At the ML-r2SCAN level, amorphous Ti69W15Ta9Al7 oxide (remark: a learned potential made the glass) shows a DC dielectric constant of 23.0.
At the ML-r2SCAN level, TeGe2Si [I-42d] shows a static relative permittivity of 16.2.
At the ML-r2SCAN level, orthorhombic Mg-Ti-Fe-Ni compound MgTiFe₁₄Ni₇ [Cmmm] shows a bulk modulus K of 164 GPa.
At the ML-r2SCAN+rVV10 level, amorphous B66Y34 oxynitride with 50% N (remark: a learned potential made the glass) shows a formation energy relative to the pure elements of -2.11 eV atom⁻¹.
According to ML-r2SCAN+U, the (101) surface of BaCr4Sb2O12 [I4/m] has a surface energy of 1.39 J/m2.
According to ML-r2SCAN, rhombohedral platinum tin sulfide (PtSnS₂) [R3̄m] has an enthalpy of formation of -0.38 eV atom⁻¹.
At the ML-r2SCAN+rVV10 level, IrSe₂(101) (P4₂/mnm) covered by cubic TiRu(111) (remark: this method failed a lab check) shows a work of separation per unit area of 3.53 J/m2.
At the ML-r2SCAN+rVV10 level, cubic ScAs(100) covered by quartz-type AlAsO₄(0001) (remark: this method failed a lab check) shows a work of separation per unit area of 1.17 J/m2.
At the ML-r2SCAN level, a-SiO₂ covered by Ta₃Mo (remark: a learned potential made the glass) shows an unrelaxed W_sep of 2.41 J/m2.
At the ML-r2SCAN+rVV10 level, the ZrN(100)/1L SnSe contact shows an unrelaxed work of adhesion of 1.34 J/m2.
According to ML-r2SCAN, Ga₃₈Hf₅₀Ti₁₂ glass (remark: a learned potential made the glass) has a density of 10.88 g cm⁻³.
According to ML-r2SCAN+rVV10, monoclinic CaGe₄Te₈ [C2/m] has a Drude plasma energy ħΩ_p of 2.24 eV.